* LaTaO4 (space group Pna21): ML-r²SCAN static permittivity 49.7
* Ca2 Sc6 Se8 Sr1 Te4 (space group Cm, No. 8), Ni-for-Sc substitution, in the growth that favours it most: ML-r2SCAN with HSE06 band edges (remark: further charges may be stable) formation energy with Fermi level in mid gap 1.13 eV